Values estimated by a neural network (not simulated directly)

Formula  Theory  Remark  Result
R3̄ ZnPdF₆(011̄2)/Pnma SrCO₃(100)  ML-r2SCAN+rVV10 with HSE06 band edges  -  barrier height for holes going from ZnPdF₆ to SrCO₃ -2.37 eV
C2/m Al₂O₃(100)/Pnnm FeSe₂(010)  ML-r2SCAN+rVV10 with HSE06 band edges  -  barrier height for holes going from Al₂O₃ to FeSe₂ -2.13 eV
Fm3̄m Na₂Se(111)/R3m Sb₂TeSe₂(0001)  ML-r2SCAN+rVV10 with HSE06 band edges  -  barrier height for holes going from Na₂Se to Sb₂TeSe₂ 0.01 eV
Pnnm FeP₂(001)/P3₂21 SiO₂(101̄0)  ML-r2SCAN+rVV10 with HSE06 band edges  -  barrier height for holes going from FeP₂ to SiO₂ 3.44 eV
R3̄m TlSbTe₂(101̄4)/P4₂/mnm MgTa₂O₆(100)  ML-r2SCAN+rVV10 with HSE06 band edges  -  barrier height for holes going from TlSbTe₂ to MgTa₂O₆ 3.91 eV
Pnma SrCaGe(001) on F-43m InAs(110)  ML-r2SCAN+rVV10 with HSE06 band edges  -  barrier height for holes going from SrCaGe to InAs 0.50 eV
P3̄m1 La₂O₂S(011̄1)/R3̄m Ba₃V₂O₈(0001), fit 2  ML-r2SCAN+rVV10 with HSE06 band edges  -  barrier height for holes going from La₂O₂S to Ba₃V₂O₈ 1.71 eV
Imma Zn₂SnO₄(010) [spinel (110)]/P3̄m1 Er₂O₂Se(0001)  ML-r2SCAN+rVV10 with HSE06 band edges  4f levels left out  barrier height for holes going from Zn₂SnO₄ to Er₂O₂Se -1.86 eV
Fm3̄m SrS(100)/Pmc2₁ AlInN₂(010) [wurtzite (10-10)]  ML-r2SCAN+rVV10 with HSE06 band edges  -  barrier height for holes going from SrS to AlInN₂ -0.30 eV
Fm3̄m MgO(100)/R3̄m KNdS₂(101̄4)  ML-r2SCAN+rVV10 with HSE06 band edges  4f levels left out  barrier height for holes going from MgO to KNdS₂ -1.17 eV
F4̄3m AlSb(111)B/R3̄m CuAlO₂(112̄0)  ML-r2SCAN+rVV10 with HSE06 band edges  -  barrier height for holes going from AlSb to CuAlO₂ 1.66 eV
Fm3̄m SrO(100)/P4₂/mnm TiO₂(110)  ML-r2SCAN+rVV10 with HSE06 band edges  -  barrier height for holes going from SrO to TiO₂ 2.05 eV
Fddd Ag₂SO₄(011)/P4̄m2 CdZnTe₂(100) [zincblende (110)]  ML-r2SCAN+rVV10 with HSE06 band edges  -  barrier height for holes going from Ag₂SO₄ to CdZnTe₂ -1.58 eV
R-3c In5Cl9(10-11) on P2/c ScNbO4(110)  ML-r2SCAN+rVV10 with HSE06 band edges  -  barrier height for holes going from In₅Cl₉ to ScNbO₄ 1.32 eV
F-43m TaRuSb(110) on F-43m GaAs(100)  ML-r2SCAN+rVV10 with HSE06 band edges  -  barrier height for holes going from TaRuSb to GaAs 0.01 eV
Ia3̄ Sc₂O₃(100)/P3̄m1 SnS₂(0001)  ML-r2SCAN+rVV10 with HSE06 band edges  -  barrier height for holes going from Sc₂O₃ to SnS₂ -0.18 eV
Fm3̄m NaI(100)/C2/m Zn₂V₂O₇(111)  ML-r2SCAN+rVV10 with HSE06 band edges  -  barrier height for holes going from NaI to Zn₂V₂O₇ 1.75 eV
F4̄3m ScPtSb(110)/P4̄m2 AlGaAs₂(100) [zincblende (110)]  ML-r2SCAN+rVV10 with HSE06 band edges  -  barrier height for holes going from ScPtSb to AlGaAs₂ 1.09 eV
Fm-3m Li2O(111) on Fm-3m ZrO2(110)  ML-r2SCAN+rVV10 with HSE06 band edges  -  barrier height for holes going from Li₂O to ZrO₂ -0.19 eV
P4̄m2 Ga₂AsP(100) [zincblende (110)]/Ima2 Ca₂Al₂O₅(110)  ML-r2SCAN+rVV10 with HSE06 band edges  -  barrier height for holes going from Ga₂AsP to Ca₂Al₂O₅ 1.76 eV
P4̄m2 AlInAs₂(112) [zincblende (110)]/P2/c ScTaO₄(111̄)  ML-r2SCAN+rVV10 with HSE06 band edges  -  barrier height for holes going from AlInAs₂ to ScTaO₄ 3.72 eV
Imma Ca₃GeO(110)/Fm3̄m PbF₂(110)  ML-r2SCAN+rVV10 with HSE06 band edges  -  barrier height for holes going from Ca₃GeO to PbF₂ 4.36 eV
P-4m2 InGaAs2(001) [zincblende (100)] on P4/n SrBr2(110)  ML-r2SCAN+rVV10 with HSE06 band edges  -  barrier height for holes going from InGaAs₂ to SrBr₂ 2.67 eV
Fm3̄m Li₃Sb(110)/Fd3̄m Ge(100), fit 2  ML-r2SCAN+rVV10 with HSE06 band edges  -  barrier height for holes going from Li₃Sb to Ge -0.32 eV